Machine-learning estimates (not calculations)

NaInMo2O8 [I-4]; ML-HSE; predicted energy gap: 4.14 eV
Zn2GeSiN4 [Pmn21]; ML-GW (G0W0@r²SCAN); predicted energy gap: 4.00 eV
C7H9Cl4Hg2NO [P-1]; ML-HSE; predicted energy gap: 4.06 eV
MoSe6SnTi [P4_2nm]; ML-HSE; predicted energy gap: 0.36 eV
CoZn3Ga [R-3m]; ML-HSE; predicted energy gap: 0.00 eV
Ca2Ga2N4Sr [Pnna]; ML-DD-r²SCANH with spin-orbit coupling; predicted energy gap: 3.38 eV
PZT 75/25 [Pm]; ML-HSE; predicted energy gap: 3.99 eV
K2LaS6Zr2 [Pmmm]; ML-HSE; predicted energy gap: 0.00 eV
As2CrCu2P3Sr [P-4m2]; ML-HSE; predicted energy gap: 0.00 eV
SrCaIn2Ge2P4 [P21/m]; ML-DD-r²SCANH with spin-orbit coupling; predicted energy gap: 1.00 eV
F4GeTl2 [C2/m]; ML-HSE; predicted energy gap: 3.46 eV
O6P2Rb2Sr [C2/m]; ML-HSE; predicted energy gap: 6.26 eV
CsK2LuNb2O8 [P-3]; ML-G0W0 with spin-orbit coupling; predicted energy gap: 7.03 eV
Al4Cr9Mo3O24 [R3]; ML-DD-RSH-CAM with spin-orbit coupling; predicted energy gap: 3.51 eV
Be2ZrTa2O9 [R-3c]; ML-HSE; predicted energy gap: 4.94 eV
Cd4InPTe4 [Cmc2_1]; ML-HSE; predicted energy gap: 1.39 eV
AlCr3Ge [R-3]; ML-HSE; predicted energy gap: 0.00 eV
O18PdPt2Sr12 [R-3c]; ML-HSE; predicted energy gap: 3.18 eV
Bi3Rh4S3Sb3Se2 [P-3m1]; ML-HSE; predicted energy gap: 0.00 eV
Ba7NiO24Sn6Ti2 [R32]; ML-HSE; predicted energy gap: 3.79 eV
C18H10CrO5 [P-1]; ML-HSE; predicted energy gap: 3.29 eV
Gd3S [P2_12_12]; ML-HSE; predicted energy gap: 0.00 eV
Ba8As5At [I-4]; ML-HSE; predicted energy gap: 1.65 eV
Cu3CdInSnO6 [P-6c2]; ML-HSE; predicted energy gap: 1.60 eV
Cd3In2S6 [R3]; ML-HSE; predicted energy gap: 2.20 eV
calcium thiosilicate [Pnma]; ML-G0W0 with spin-orbit coupling; predicted energy gap: 5.18 eV
Sr7CaMn5Ti3O24 [Cm]; ML-HSE; predicted energy gap: 2.17 eV
RbNaS2O7 [P-1]; ML-HSE; predicted energy gap: 7.42 eV
CaF8K2Th [I-4m2]; ML-HSE; predicted energy gap: 9.19 eV
Ga5As4P [C2221]; ML-HSE; predicted energy gap: 1.68 eV
ZnCdHgS3 [P-1]; ML-DD-r²SCANH with spin-orbit coupling; predicted energy gap: 2.12 eV
Li3Nb4O12 [P1]; ML-G0W0 with spin-orbit coupling; predicted energy gap: 2.89 eV